Surrogate-model predictions

Within estimated r2SCAN+rVV10, the aluminum(100) (Fm-3m)/MgMoN2(10-12) (P63/mmc) interface (remark: this method failed a lab check: work of separation) is found to have an interfacial work of separation of 3.01 J m⁻².
I-42m Cu2ZnSiTe4(001) on C2/m SrBi2O4(100) was studied in estimated r2SCAN+rVV10, where its interfacial work of separation equals 0.38 J m⁻².
the chromium tetraboride (001) (Pnnm)/tantalum ditelluride (20-1) (C2/m) interface was studied in estimated r2SCAN+rVV10, where its interfacial work of separation equals 0.99 J m⁻².
the ErMg(110) (Pm-3m)/SmRh(110) (Pm-3m) interface was studied in estimated r2SCAN+rVV10, where its interfacial work of separation equals 2.53 J m⁻².